Estimated by a model fitted to DFT

Task: estimate the surrogate r2SCAN+rVV10 result for Fm-3m Ag(111) on P-6m2 WC(11-20).
Answer: work of interfacial separation 2.59 J/m^2

Task: estimate the surrogate r2SCAN+rVV10 result for HoHg (110) [Pm-3m] on a Si (110) [Fd-3m] substrate (remark: this method failed a lab check: work of separation).
Answer: work of interfacial separation 2.7 J/m^2

Q: What does surrogate r2SCAN+rVV10 give for SrHg (100) [Pm-3m] on a V8N (100) [P42/mnm] substrate?
A: The work of interfacial separation is 2.58 J/m^2.

Q: What does surrogate r2SCAN+rVV10 give for Ag (110) [Fm-3m] on a NaInS2 (10-14) [R-3m] substrate (remark: this method failed a lab check: work of separation)?
A: The work of interfacial separation is 0.9 J/m^2.

Q: What does surrogate r2SCAN+rVV10 give for F-43m AlAs(110) on Fd-3m ZnFe2O4(100)?
A: The work of interfacial separation is 2.63 J/m^2.

Task: estimate the surrogate r2SCAN+rVV10 result for MgB2 (10-11) [P6/mmm] on a ZnTe (110) [F-43m] substrate (remark: this method failed a lab check: work of separation).
Answer: work of interfacial separation 0.83 J/m^2

Q: What does surrogate r2SCAN+rVV10 give for Pd(001) on N-ended Ta2N(11−21) (ε-Fe2N structure) (remark: this method has passed no lab check, and failed one on pairs that react)?
A: The work of separation (WoS) is 3.05 J/m^2.

Q: What does surrogate r2SCAN+rVV10 give for IrGe (011) [Pnma] on an IrSi (011) [Pnma] substrate?
A: The work of interfacial separation is 3.85 J/m^2.

Task: estimate the surrogate r2SCAN+rVV10 result for Re (10-10) [P63/mmc] on a MoB2 (10-11) [R-3m] substrate.
Answer: work of interfacial separation 5.37 J/m^2

Q: What does surrogate r2SCAN+rVV10 give for Hf2S (10-12) [P63/mmc] on a HgCdO2 (100) [C2/m] substrate (remark: this method failed a lab check: work of separation)?
A: The work of interfacial separation is 4.33 J/m^2.

Q: What does surrogate r2SCAN+rVV10 give for I4/mcm Ta5Si3(101) on Pm-3m NbIr3(111)?
A: The work of interfacial separation is 5.01 J/m^2.

Q: What does surrogate r2SCAN+rVV10 give for CuInSe2 (110) [I-42d] on a KBiS2 (10-14) [R-3m] substrate?
A: The work of interfacial separation is 0.49 J/m^2.

Q: What does surrogate r2SCAN+rVV10 give for Rb2PtCl6 (110) [Fm-3m] on a SiC2N4 (110) [Pn-3m] substrate?
A: The work of interfacial separation is 0.58 J/m^2.

Q: What does surrogate r2SCAN+rVV10 give for Dy (0001) [P63/mmc] on a Mo2C (010) [Pbcn] substrate?
A: The work of interfacial separation is 3.97 J/m^2.

Q: What does surrogate r2SCAN+rVV10 give for Cmmm BiTi8O7(010) on P63/mmc Zn(10-10)?
A: The work of interfacial separation is 1.31 J/m^2.

Q: What does surrogate r2SCAN+rVV10 give for SrMg (110) [Pm-3m] on a MgH2 (110) [P42/mnm] substrate (remark: this method failed a lab check: work of separation)?
A: The work of interfacial separation is 0.83 J/m^2.